Estimates, from a fitted model

Columns: ML-estimated band gap [eV]; ML-estimated highest phonon frequency [cm-1]; ML-estimated enthalpy of formation [eV atom⁻¹]; ML-estimated modulus of compression [GPa]
Cs₂SnP₂, 1.69 376 -0.52 17.5
Sr₂NiCl₁.₈₈F₀.₁₂O₂, 2.72 559 -2.53 67
Pb₀.₇₁Ge₀.₂₉Se, 0.34 86.7 -0.44 47.4
Sr₈.₀₀₇Ge₂.₀₄₃Bi₇.₈₉₉Sb₀.₀₅Se₂₄, 0.70 218 -1.05 41.0
K₅P₃Si (space group Pnma), 1.73 533 -0.60 21.5
BaScTi₄N₇, 1.68 796 -1.65 162
Cu₁.₂Al₀.₈Se₁.₉, 2.27 383 -0.69 67
Sr₂.₉La₁.₁Bi₃, 0.11 146 -1.09 38.2
KHg2InTe4 (space group F-43m), 1.06 185 -0.48 21.6
Zn₀.₉₈Cu₀.₀₂O, 3.22 559 -1.79 141
MgGa₂Se₂S₂, 2.88 405 -1.11 42.0
KFe₂Y₀.₀₄Ho₀.₉₆S₅, 0.86 391 -1.27 38.0
La0.9HgIn1.1Se4, 1.78 231 -1.05 41.5
Pr3W(BrO2)3, 3.27 751 -2.96 87
CsCl₀.₀₆I₀.₉₄, 6.03 74.2 -1.84 12.8
Na₀.₉₇K₀.₀₃DyPd₆O₈ (space group Pm3̄), 0.39 626 -1.26 193
RbTb₀.₉₇Sm₀.₀₃Se₄, 1.70 252 -1.33 35.3
K₂Ga₂SiS₆, 3.60 562 -1.19 24.6
KTa0.43Nb0.57O3, 3.19 636 -2.86 165
Ag₀.₅Cu₁.₅GeSe₃, 0.87 280 -0.28 62
Cs₂.₇Ag₀.₃AlTe₃ (space group P2₁/c), 2.46 326 -1.10 14.0
YS₀.₃₅O₀.₃₅H₁.₆, 2.79 1337 -1.60 81
BaAg₂Sn₀.₉₆Ge₀.₀₄Se₄, 1.40 248 -0.82 34.8
Ge₄Rb₁₀Se₁₇Zn₄, 2.31 299 -1.02 19.6
KGa₀.₉₆In₀.₀₄S₂, 3.50 402 -1.25 30.5
CuSnSbSe3, 0.83 225 -0.32 38.7
CuIn₀.₄Ga₀.₆Te₂ (space group I4̄2d), 1.15 205 -0.35 46.6
AlSiSe₆ (space group C2/m), 1.98 514 -0.56 17.8
CdSb₀.₆P₀.₄, 0.59 262 -0.10 53
SrTm₄S₇ (space group Pmn2₁), 2.61 338 -2.34 76
Cs₂P₄Pd₃S₁₄, 2.01 636 -0.60 14.2
Rb11Er3Cl20, 6.81 263 -2.43 16.7